## Cs2Ba9Bi2Te4Pb3 (space group P1), temperature: 300
ML-r2SCAN+rVV10 results
average lattice thermal conductivity κL at 300 K without isotope scattering (Boltzmann transport equation, r2SCAN): 0.63 W/mK

## NbAt2 (space group P-3m1, trigonal), temperature: 300 K
ML-r2SCAN+rVV10 results
κL (isotopically pure): 4.1 W/mK

## Li6AlCl9 (space group P-31m, trigonal)
ML-r2SCAN+rVV10 results
average lattice thermal conductivity κL at 300 K without isotope scattering (Boltzmann transport equation, r2SCAN): 1.42 W/mK

## Ca2HgO2Cl2 (space group C2/m, monoclinic), temperature: 300 K
ML-r2SCAN meta-GGA results
κL (isotopically pure): 2.33 W/mK

## SeF2 (space group Pa-3, cubic), temperature: 300 K
ML-r2SCAN meta-GGA results
κL (isotopically pure): 1.05 W/mK

## YAgS2 (space group R-3m, rhombohedral), temperature: 300
ML-r2SCAN meta-GGA results
average lattice thermal conductivity κL at 300 K without isotope scattering (Boltzmann transport equation, r2SCAN): 1.84 W/mK

## Ba2LaBiSb2Te2Se6 (space group P-1, triclinic), temperature: 300 K
ML-r2SCAN+rVV10 results
κL (isotopically pure): 0.66 W/mK

## NaCu3TiSe4 (space group P-43m, cubic)
ML-r2SCAN meta-GGA results
average lattice thermal conductivity κL at 300 K without isotope scattering (Boltzmann transport equation, r2SCAN): 2.12 W/mK

## NbBr3Cl (space group C2/m, monoclinic)
ML-r2SCAN+rVV10 results
average lattice thermal conductivity κL at 300 K without isotope scattering (Boltzmann transport equation, r2SCAN): 1.74 W/mK

## Au31InS16 (space group R-3m, rhombohedral)
ML-r2SCAN meta-GGA results
average lattice thermal conductivity κL at 300 K without isotope scattering (Boltzmann transport equation, r2SCAN): 0.80 W/mK

## Fr2CsMg3F9 (space group Pm-3m, cubic), temperature: 300 K
ML-r2SCAN meta-GGA results
κL (isotopically pure): 2.70 W/mK

## C11H21N3 (space group Cc, monoclinic), temperature: 300 K
ML-r2SCAN meta-GGA results
κL (isotopically pure): 1.20 W/mK

## Sr2MgAsP (space group Cmc21), at 300 K
ML-r2SCAN meta-GGA results
κL (isotopically pure): 3.00 W/mK

## K2PdSi5S12 (space group P-62m), at 300 K
ML-r2SCAN meta-GGA results
κL (isotopically pure): 0.92 W/mK

## LiLaC (space group P63/mmc), temperature: 300
ML-r2SCAN+rVV10 results
average lattice thermal conductivity κL at 300 K without isotope scattering (Boltzmann transport equation, r2SCAN): 7.1 W/mK

## ordered MgTe0.875S0.125 (space group F-43m, cubic), temperature: 300 K
ML-r2SCAN meta-GGA results
κL (isotopically pure): 8.7 W/mK

## RbGeF3 (space group R3m), at 300 K
ML-r2SCAN meta-GGA results
κL (isotopically pure): 0.90 W/mK

## Be3SiGe2As6 (space group Pca21, orthorhombic), temperature: 300
ML-r2SCAN+rVV10 results
average lattice thermal conductivity κL at 300 K without isotope scattering (Boltzmann transport equation, r2SCAN): 51 W/mK

## BaPO3F (space group P21/c, monoclinic), temperature: 300 K
ML-r2SCAN meta-GGA results
κL (isotopically pure): 1.18 W/mK

## Cs2YSc3Bi2Te10 (space group P21/m), at 300 K
ML-r2SCAN meta-GGA results
κL (isotopically pure): 0.71 W/mK

## CrTiO4 (space group C2/m, monoclinic), temperature: 300 K
ML-r2SCAN+U results
κL (isotopically pure): 13.2 W/mK

## MgGa2SnP4 (space group I-42m, tetragonal), temperature: 300
ML-r2SCAN+rVV10 results
average lattice thermal conductivity κL at 300 K without isotope scattering (Boltzmann transport equation, r2SCAN): 33 W/mK

## NaCa2LaS4 (space group P2/m)
ML-r2SCAN+rVV10 results
average lattice thermal conductivity κL at 300 K without isotope scattering (Boltzmann transport equation, r2SCAN): 4.4 W/mK

## Rb2Ga4O7 (space group P-1, triclinic)
ML-r2SCAN meta-GGA results
average lattice thermal conductivity κL at 300 K without isotope scattering (Boltzmann transport equation, r2SCAN): 2.55 W/mK

## ZrH2S (space group R3m, rhombohedral), temperature: 300 K
ML-r2SCAN meta-GGA results
κL (isotopically pure): 29.8 W/mK

## Sr5(ScO4)3Br (space group P63/m, hexagonal), temperature: 300 K
ML-r2SCAN meta-GGA results
κL (isotopically pure): 1.47 W/mK

## AlSi2C2N (space group R3m, rhombohedral), temperature: 300
ML-r2SCAN meta-GGA results
average lattice thermal conductivity κL at 300 K without isotope scattering (Boltzmann transport equation, r2SCAN): 315 W/mK

## Er2MgPo2Bi2Pt2 (space group C2), at 300 K
ML-r2SCAN meta-GGA results
κL (isotopically pure): 1.59 W/mK

## BeAl2Se3S (space group P1, triclinic), temperature: 300 K
ML-r2SCAN meta-GGA results
κL (isotopically pure): 17.3 W/mK

## Ca2GeO4 (space group Pbam)
ML-r2SCAN meta-GGA results
average lattice thermal conductivity κL at 300 K without isotope scattering (Boltzmann transport equation, r2SCAN): 8.5 W/mK

## LiGdPdSn (space group F-43m, cubic), temperature: 300 K
ML-r2SCAN meta-GGA results
κL (isotopically pure): 4.1 W/mK

## AcCrO3 (space group I-42m, tetragonal), temperature: 300 K
ML-r2SCAN+U results
κL (isotopically pure): 6.5 W/mK